Formula  Symmetry  Method  Predicted electronic band gap [eV]
VAlLa3Se7  Cc, No. 9  ML-DD-r²SCANH with spin-orbit coupling  2.36
V4Nb4SrRa7O24  I-42m, No. 121  ML-hybrid DFT (HSE06)  2.04
AlMgAsS  R3m, No. 160  ML-DD-r²SCANH with spin-orbit coupling  3.01
TiPaLi2Se4  P2/m, No. 10  ML-hybrid DFT (HSE06)  0.47
IrLiSe2  P-3m1, No. 164  ML-hybrid DFT (HSE06)  1.61
CoZnCaF6  P-31c, No. 163  ML-hybrid DFT (HSE06)  5.23
Ag4LaSr  Immm, No. 71  ML-hybrid DFT (HSE06)  0.00
Y5HfZrNi6Sn  Immm  ML-hybrid DFT (HSE06)  0.00
Ba2ZnGaAgS6  Cm  ML-G0W0 with spin-orbit coupling  1.62
tungsten dinitride  P-6m2, No. 187  ML-hybrid DFT (HSE06)  1.65
SnSc3Na3Se8  R-3m, No. 166  ML-G0W0 with spin-orbit coupling  1.39
Hf4Zn2N  Fd-3m  ML-hybrid DFT (HSE06)  0.00